Learned estimates of DFT results for known or invented materials (not calculations).

Calculations on Re solute in W at 550 K with ML-r2SCAN yield a grain-boundary segregation free energy ΔG$_{seg}$ of -0.6 eV. With ML-r2SCAN, we obtain for Al solute in Ir at 750 K a grain-boundary segregation free energy ΔG$_{seg}$ of -0.2 eV. Calculations on Mo in Al at 650 K with ML-r2SCAN yield a grain-boundary segregation free energy ΔG$_{seg}$ of -0.3 eV. With ML-r2SCAN, we obtain for K solute in Au at 700 K a grain-boundary segregation free energy ΔG$_{seg}$ of -0.9 eV. With ML-r2SCAN, we obtain for Y in hcp Co at 500 K a grain-boundary segregation free energy ΔG$_{seg}$ of -1.4 eV. With ML-r2SCAN, we obtain for Ba solute in Ag at 850 K a grain-boundary segregation free energy ΔG$_{seg}$ of -1.3 eV. Calculations on Ta in Rh at 700 K with ML-r2SCAN yield a grain-boundary segregation free energy ΔG$_{seg}$ of -0.2 eV. With ML-r2SCAN, we obtain for Sn in Cu at 800 K a grain-boundary segregation free energy ΔG$_{seg}$ of -0.6 eV. Calculations on Ir in Au at 500 K with ML-r2SCAN yield a grain-boundary segregation free energy ΔG$_{seg}$ of -0.1 eV. With ML-r2SCAN, we obtain for Hg solute in Mo at 500 K a grain-boundary segregation free energy ΔG$_{seg}$ of -1.3 eV. Calculations on Ba in Co at 900 K with ML-r2SCAN yield a grain-boundary segregation free energy ΔG$_{seg}$ of -2.2 eV. With ML-r2SCAN, we obtain for B solute in Al at 450 K a grain-boundary segregation free energy ΔG$_{seg}$ of -0.9 eV. With ML-r2SCAN, we obtain for Sc solute in W at 900 K a grain-boundary segregation free energy ΔG$_{seg}$ of -0.7 eV. With ML-r2SCAN, we obtain for Co in hcp Co at 800 K a grain-boundary segregation free energy ΔG$_{seg}$ of -0.1 eV. With ML-r2SCAN, we obtain for V in Ti at 800 K a grain-boundary segregation free energy ΔG$_{seg}$ of -0.2 eV. With ML-r2SCAN, we obtain for Re solute in Pd at 750 K a grain-boundary segregation free energy ΔG$_{seg}$ of -0.2 eV. Calculations on Ca solute in Cu at 700 K with ML-r2SCAN yield a grain-boundary segregation free energy ΔG$_{seg}$ of -1.3 eV. Calculations on Sb solute in Ti at 700 K with ML-r2SCAN yield a grain-boundary segregation free energy ΔG$_{seg}$ of -0.3 eV. Calculations on H in Ru at 700 K with ML-r2SCAN yield a grain-boundary segregation free energy ΔG$_{seg}$ of -0.5 eV. With ML-r2SCAN, we obtain for Pd in Al at 450 K a grain-boundary segregation free energy ΔG$_{seg}$ of -0.4 eV. With ML-r2SCAN, we obtain for Sc in Cu at 800 K a grain-boundary segregation free energy ΔG$_{seg}$ of -0.8 eV. With ML-r2SCAN, we obtain for Rh solute in Al at 800 K a grain-boundary segregation free energy ΔG$_{seg}$ of -0.5 eV. With ML-r2SCAN, we obtain for Mn in Mo at 900 K a grain-boundary segregation free energy ΔG$_{seg}$ of -0.4 eV. With ML-r2SCAN, we obtain for Cd solute in Al at 700 K a grain-boundary segregation free energy ΔG$_{seg}$ of -0.4 eV. With ML-r2SCAN, we obtain for Mg in Mo at 650 K a grain-boundary segregation free energy ΔG$_{seg}$ of -0.5 eV. With ML-r2SCAN, we obtain for Be solute in hcp Co at 650 K a grain-boundary segregation free energy ΔG$_{seg}$ of -0.3 eV. Calculations on Ca in Ni at 900 K with ML-r2SCAN yield a grain-boundary segregation free energy ΔG$_{seg}$ of -1.6 eV. With ML-r2SCAN, we obtain for Ir solute in Pt at 700 K a grain-boundary segregation free energy ΔG$_{seg}$ of 0.0 eV. Calculations on Te solute in Ti at 450 K with ML-r2SCAN yield a grain-boundary segregation free energy ΔG$_{seg}$ of -0.5 eV. With ML-r2SCAN, we obtain for S solute in Al at 700 K a grain-boundary segregation free energy ΔG$_{seg}$ of -1.0 eV. With ML-r2SCAN, we obtain for Au in Al at 500 K a grain-boundary segregation free energy ΔG$_{seg}$ of -0.5 eV. With ML-r2SCAN, we obtain for Fe in Ru at 900 K a grain-boundary segregation free energy ΔG$_{seg}$ of -0.3 eV.